A machine-learned model estimated all of the following values to approximate the stated functional; they are not calculations or measurements. Some random noise has been added.

The best-site segregation energy that estimated r²SCAN assigns to Ta at an interstitial site at an interface site in the NbGe2/Si(001) stack (remark: an idealized interface) is about -2.4 eV.
Method: estimated r²SCAN+rVV10; property: interfacial work of separation; structure: the Na(110)/TiSi2(001) (C54 structure) interface after the addition of 12.3 atoms of N per square nanometre (remark: this method has passed no lab check, and failed one on pairs that react); value: 1.1 J/m².
Applied to B-terminated NbB2(0001) (aluminium diboride type) covered first with H at a dose of 1.1e15 cm^-2 and then with Rh(001) (remark: not checked against measurements), estimated r²SCAN gives the separation energy per unit area (after relaxation, impurity kept on the side that minimizes the energy) as 2.9 J/m².
The estimated HSE functional places the binding energy (positive if they attract) (between neutral defects) for a pair made of substitutional Cr and substitutional Mn in germanium (Ge) at about 1.9 eV.
